BaSnTe$_{3}$Pt$_{2}$ [No. 15] | ML-r2SCAN | second-order elastic constant C$_{66}$ 18.3 GPa
HoY$_{7}$O$_{12}$ [No. 5] | ML-r2SCAN | widest gap in the phonon density of states 34 1/cm
Pnma Ir2Si(010) on F-43m BeSe(110) | ML-r2SCAN+rVV10 with HSE06 band edges (remark: this method failed a lab check) | Schottky barrier height for holes 1.58 eV
ZrPtCuSi2 [P3m1] | ML-r2SCAN | product of resistivity and mean free path 18.1 ×10⁻¹⁶ Ω m²